Rough figures, taken from calculations and perturbed at random.

Within approximate r2SCAN+rVV10 with HSE06 band edges, the VBM of Mo0.25W0.75Te2 relative to LaOCl for monolayer LaOCl stacked on monolayer W0.75Mo0.25Te2 (remark: this method failed a lab check: barrier for holes) comes to about 3.4 eV.
Our approximate r2SCAN+rVV10 with HSE06 band edges estimate of the VBM of GeSe relative to HfSeS for monolayer HfSeS stacked on monolayer GeSe (remark: this method failed a lab check: barrier for holes) is 0.5 eV.
For the VBM of BiBrTe relative to CaI2 for CaI2 on BiBrTe (remark: this method failed a lab check: barrier for holes), the approximate r2SCAN+rVV10 with HSE06 band edges value is 1.3 eV.
The VBM of WSeS relative to InSe that approximate r2SCAN+rVV10 with HSE06 band edges assigns to InSe on WSeS (remark: this method failed a lab check: barrier for holes) is about 0.47 eV.
This section concerns GaS on ZrSe2 (remark: this method failed a lab check: barrier for holes), whose VBM of ZrSe2 relative to GaS in approximate r2SCAN+rVV10 with HSE06 band edges is about 0.38 eV.
Checked the approximate r2SCAN+rVV10 with HSE06 band edges VBM of GeI2 relative to Bi2Te3 for monolayer Bi2Te3 stacked on monolayer GeI2 (remark: this method failed a lab check: barrier for holes) and got about -0.97 eV.
In approximate r2SCAN+rVV10 with HSE06 band edges, the VBM of Cu2WS4 relative to SiH associated with monolayer SiH stacked on monolayer Cu2WS4 (remark: this method failed a lab check: barrier for holes) is about -1.02 eV.
If approximate r2SCAN+rVV10 with HSE06 band edges is used for monolayer WSi2N4 stacked on monolayer W0.5Mo0.5Te2 (remark: this method failed a lab check: barrier for holes), the resulting VBM of Mo0.5W0.5Te2 relative to WSi2N4 is about 0.86 eV.
In the case of monolayer AlOCl stacked on monolayer PdS2 (remark: this method failed a lab check: barrier for holes), the VBM of PdS2 relative to AlOCl from approximate r2SCAN+rVV10 with HSE06 band edges is 3.07 eV.
For monolayer BN stacked on monolayer ZrSSe (remark: this method failed a lab check: barrier for holes), the VBM of ZrSSe relative to BN expected from approximate r2SCAN+rVV10 with HSE06 band edges is about 0.28 eV.
If you need the VBM of MoSi2N4 relative to Bi2Te3 for monolayer Bi2Te3 stacked on monolayer MoSi2N4 (remark: this method failed a lab check: barrier for holes), approximate r2SCAN+rVV10 with HSE06 band edges gives about -0.32 eV.
